Surrogate-model predictions

ML-estimated r²SCAN+rVV10 predicts that Ir (100)/WS2 (0001) (remark: this method failed a lab check: work of separation) has an interfacial work of separation of 1.66 J m-2.
ML-estimated r²SCAN+rVV10 predicts that MoN (10-10)/TiAlN2 (001) [rock salt (100)] has an interfacial work of separation of 3.55 J m-2.
ML-estimated r²SCAN+rVV10 gives AuSn (10-11)/AuBr (001) (remark: this method failed a lab check: work of separation) an interfacial work of separation of 0.37 J m-2.
ML-estimated r²SCAN+rVV10 predicts that Ag (111)/SnTe (100) (remark: this method failed a lab check: work of separation) has an interfacial work of separation of 1.07 J m-2.